Machine-learning estimates, not calculations

{"compound": "Ce(001) coating on MgB-terminated MgB₂(101̄4)", "method": "ML-estimated r2SCAN+rVV10", "remark": "this method has passed no lab check, and failed one on pairs that react", "work of separation (WoS) [J m⁻²]": 2.95}
{"compound": "P6/mmm YSi2(10-11) on P-31m SrSb2O6(10-12)", "method": "ML-estimated r2SCAN+rVV10", "remark": "this method failed a lab check: work of separation", "work of interfacial separation [J m⁻²]": 1.52}
{"compound": "zinc-blende ZnTe(111)A/cubic BaF₂(111) stack", "method": "ML-estimated r2SCAN+rVV10", "work of interfacial separation [J m⁻²]": 0.56}
{"compound": "Pmmn Cu3Sn(100) on Fm-3m Ca(110)", "method": "ML-estimated r2SCAN+rVV10", "work of interfacial separation [J m⁻²]": 1.95}
{"compound": "tetragonal ZnSnAs₂(110)/cubic CaS(100) stack", "method": "ML-estimated r2SCAN+rVV10", "work of interfacial separation [J m⁻²]": 0.51}
{"compound": "hexagonal TaS₂(0001)/cubic BAs(111)A stack", "method": "ML-estimated r2SCAN+rVV10", "remark": "this method failed a lab check: work of separation", "work of interfacial separation [J m⁻²]": 2.02}
{"compound": "I4/mcm Ta2B(101) on F-43m ScAuSn(110)", "method": "ML-estimated r2SCAN+rVV10", "remark": "this method failed a lab check: work of separation", "work of interfacial separation [J m⁻²]": 3.24}
{"compound": "cubic PdCu₃(110)/post-perovskite CaPtO₃(110) stack", "method": "ML-estimated r2SCAN+rVV10", "remark": "this method failed a lab check: work of separation", "work of interfacial separation [J m⁻²]": 2.85}
{"compound": "cubic LaPt₂(100)/orthorhombic Ir₂Si(100) stack", "method": "ML-estimated r2SCAN+rVV10", "work of interfacial separation [J m⁻²]": 3.82}
{"compound": "Rh(111) coating on NiSi(011)", "method": "ML-estimated r2SCAN+rVV10", "remark": "this method has passed no lab check, and failed one on pairs that react", "work of separation (WoS) [J m⁻²]": 4.38}
{"compound": "bcc V(100)/rock-salt NiO(100) stack", "method": "ML-estimated r2SCAN+rVV10", "remark": "this method failed a lab check: work of separation", "work of interfacial separation [J m⁻²]": 2.88}
{"compound": "tetragonal Co₂B(110)/ferroelectric orthorhombic ZrO₂(100) stack", "method": "ML-estimated r2SCAN+rVV10", "remark": "this method failed a lab check: work of separation", "work of interfacial separation [J m⁻²]": 2.28}